| Crystal | Symmetry | Theory | E_f [eV/atom] |
|---|---|---|---|
| CrP6Ir | P4/mmm | ML-r2SCAN | -0.3 |
| Y4RuAl12 | Im-3m | ML-r2SCAN | -0.5 |
| Sr2Rh3Sn4 | P312 | ML-PBEsol | -0.6 |
| Tl4PbSeBr8 | Pm | ML-r2SCAN+rVV10 | -0.8 |